compound  functional  remark  interfacial work of separation [J m-2]
Fm-3m Pd(111) on I-42d CuGaS2(110)  ML-r²SCAN+rVV10  this method failed a lab check  1.91
Ni2Si(001) grown on Pd(111)  ML-r²SCAN+rVV10  this method failed a lab check  4.21
CaF2(110) grown on LaRhO3(100)  ML-r²SCAN+rVV10  this method failed a lab check  1.21
Ti3AlC2(0001) grown on NiAs(10-10), lattice match 2  ML-r²SCAN+rVV10  this method failed a lab check  3.66